ML-r2SCAN gives tetragonal Ta2TiZn6Ni3 in I4/mmm a 400–700 nm absorption cross section per volume of a sphere in water in the small-particle limit of 14.5 μm²/μm³.

ML-r2SCAN predicts that La4In3Cu2 in Cmcm has an ε′(633 nm) of -2.2.